Learned estimates of DFT results (not first-principles results):

formula; symmetry; case; functional; remark; result
Mn₃YLiO₈ (001); Cm; -; ML-r²SCAN; -; surface energy γ 1.1 J/m²
CuZn(110) on LiAlO₂(100); -; -; ML-r²SCAN+rVV10 with HSE06 band edges; -; Schottky barrier height for electrons 2.6 eV
rhombohedral EuOF; -; fluorine monovacancy (V_F); ML-HSE; further charges may be stable; charge-state transition level (+/0) referenced to the VBM 3.1 eV
NbIr–ZnO(0001) interface; -; -; ML-r²SCAN; -; interfacial energy γ -0.9 J/m²
Nb₃Ta₁₅CsC₉N₁₂ (001); C2/m; -; ML-GGA-PBEsol; -; work function Φ 1.5 eV
SnO₂–Al₂O₃–In₂O₃–ZrO₂ glass (50 mol% SnO₂, 16 mol% Al₂O₃, 12.2 mol% In₂O₃, 21.8 mol% ZrO₂); -; -; ML-r²SCAN with HSE06's shift; "a learned potential made the glass; this method failed a lab check"; predicted band gap energy by the Tauc method 3.3 eV
ZnBeGeO4; R-3; (11-20) surface; ML-r²SCAN; -; IP 7.2 eV
Sc6ZrN7; R-3m; (0001) surface; ML-LDA; -; work function Φ 5.2 eV